Q: What does ML-r²SCAN give for TlVTeO6 [P312]?
A: The formation energy is -1.6 eV per atom.

Task: estimate the ML-r²SCAN result for Cd2NiSe2BrF [P-4m2].
Answer: formation energy -0.9 eV per atom

Task: estimate the ML-r2SCAN+rVV10 result for Fd-3m Y2Ti2O7(110)/P6_3mc GaN(0001)A (remark: this method failed a lab check).
Answer: work of separation 1.9 J/m²

Task: estimate the ML-r2SCAN+rVV10 with HSE06 band edges result for a Cd(0001) coating on MgGa2O4(001) (spinel type).
Answer: electron barrier 1.2 eV

Q: What does ML-r2SCAN+rVV10 give for the Zn(0001)/1L WSe2 junction?
A: The unrelaxed work of separation is 0.4 J/m².

Q: What does ML-r2SCAN+rVV10 give for Sc2Se2Te [R-3m]?
A: The shear modulus is 22 GPa.

Task: estimate the ML-r2SCAN+rVV10 result for Co(0001) on SrF2(111) (fluorite structure) (remark: this method failed a lab check).
Answer: work of separation 0.5 J/m²

Q: What does ML-r²SCAN give for Hg2Ti3O8 [C2/m]?
A: The electron effective mass is 1.1 electron masses.

Task: estimate the ML-r²SCAN result for Sc2Cu2In [P4/mbm].
Answer: bulk modulus 95 GPa

Q: What does ML-r2SCAN+rVV10 give for Ge14H16Se2O2 [P2_1]?
A: The hole mass is 1.3 m_e.

Q: What does ML-r²SCAN give for the a-SiO2/a-HfO2 heterostructure with a ternary oxide interlayer of 75 cation% Be and 25 cation% Ge (remark: a learned potential made the glass; this method failed a lab check; the HfO2 is largely crystalline)?
A: The threshold shift is 0.13 V.

Task: estimate the ML model of a dielectric-dependent hybrid + SOC result for the β-Al1.25In0.25Ga0.5O3/β-In0.5Al1.5O3 heterojunction on β-AlIn0.25Ga0.75O3(001) (remark: this method failed a lab check).
Answer: hole barrier from the first layer into the second 0.0 eV

Q: What does ML-r²SCAN give for Na7LiSi8 [Pa-3]?
A: The shear modulus is 15 GPa.

Task: estimate the ML-r2SCAN+rVV10 result for an Ir(001) coating on MgWO4(010) (wolframite type) (remark: this method failed a lab check).
Answer: work of separation 0.9 J/m²

Task: estimate the ML-r²SCAN result for K2ZnI4 [I4/mmm].
Answer: static dielectric constant 9

Task: estimate the ML model of a learned potential result for amorphous As-S-Sb (41 at.% S and 13 at.% Sb, balance As).
Answer: density 3.8 g/cm³

Task: estimate the ML-r²SCAN result for Ti2TaSi2 [P4/mbm].
Answer: plasma frequency 3.6 eV

Q: What does ML-HSE06 give for Rb2CoF6 [Fm-3m]?
A: The electronic permittivity is 2.2.

Q: What does ML-r2SCAN with HSE06 band edges give for the point defect C_O in YOF [R-3m] (at the defect's most favorable μ limit) (remark: further charges may be stable)?
A: The formation energy with Fermi level in mid gap is 3.9 eV.

Q: What does ML-r2SCAN+rVV10 give for Ni(001) on Bi2O3(010) (bismite structure) (remark: this method failed a lab check)?
A: The work of separation is 1.3 J/m².

Q: What does ML-r²SCAN give for LaAu2In3(20-21) surface [P6/mmm]?
A: The work function is 3.9 eV.

Task: estimate the ML-r2SCAN+rVV10 result for amorphous HfBaON (30.7 at.% Hf, 5 at.% Ba, 59.8 at.% O and 4.5 at.% N) (remark: a learned potential made the glass).
Answer: Young's modulus 122 GPa

Task: estimate the ML-r²SCAN result for BaPt6Al12 [R-3m].
Answer: formation energy -0.9 eV per atom

Task: estimate the ML-r2SCAN with HSE06 band edges result for the point defect Mn_Te in Sc2(TeO3)3 [P2_1/c] (remark: further charges may be stable).
Answer: transition level above valence band (+1/0) 1.3 eV